Sc3Bi2N2 [R-3m], (10-17) surface
functional: ML-r2SCAN+rVV10
work function: 3.8 eV